Surrogate-model predictions

Compound & Space group & System & Method & Remark & Result \\
\hline
A-type lanthanum oxide & - & magnesium–gallium complex (Mg$_{\mathrm{La}}$–Ga$_{\mathrm{La}}$) & ML-estimated hybrid DFT (HSE06) & - & binding energy E$_{b}$ for neutral defects (> 0 is attractive) 0.28 eV \\
monoclinic hafnium oxide & P2$_{1}$/c, no. 14 & bromine–boron complex (Br$_{\mathrm{O}}$–B$_{\mathrm{Hf}}$) & ML-hybrid DFT (HSE06) & shallow levels aren't counted & (0/-) CTL above the VBM 5.1 eV \\
wurtzite gallium nitride & - & gallium–zirconium complex (Ga$_{\mathrm{i}}$–Zr$_{\mathrm{Ga}}$) & ML-hybrid DFT (HSE06) & - & binding energy E$_{b}$ for E$_{F}$ at midgap (> 0 is attractive) -0.83 eV \\
lithium tantalate (LiTaO$_{3}$) & R3c, no. 161 & Pd$_{\mathrm{i}}$ migration, rhombohedral, q = +2 & surrogate DFT (r2SCAN) & - & migration barrier 1.76 eV \\
alumina (Al$_{2}$O$_{3}$) & R$\bar{3}$c, no. 167 & aluminum-vacancy-assisted migration of aluminum-site copper, corundum, q = -5 & ML-predicted hybrid DFT (HSE06) & - & migration barrier 2.24 eV \\
CaF2 & Fm-3m & S on F's site next to interstitial Co & ML-predicted hybrid DFT (HSE06) & - & binding energy E$_{b}$ for (S$_{\mathrm{F}}$–Co$_{\mathrm{i}}$) (q = +3) formed from S$_{\mathrm{F}}$ (q = +1) + Co$_{\mathrm{i}}$ (q = +2) (> 0 is attractive) -0.1 eV \\
2H-molybdenum disulfide & P6$_{3}$/mmc, no. 194 & chromium–carbon complex (Cr$_{\mathrm{i}}$–C$_{\mathrm{S}}$) & surrogate hybrid DFT (HSE06) & - & binding energy E$_{b}$ for E$_{F}$ at the CBM (> 0 is attractive) 2.02 eV \\
silicon (Si) & Fd$\bar{3}$m, no. 227 & silicon-vacancy-assisted migration of silicon-site cobalt, diamond-cubic, q = 0 & surrogate DFT (r2SCAN) & - & migration barrier 1.15 eV \\